monoclinic Rb2HgSnSe4 [C2/m]
functional: ML-r2SCANh
estimated band gap Eg: 2.36 eV

rhombohedral YRh3B [R-3m]
functional: ML-r²SCAN
estimated band gap Eg: 0.00 eV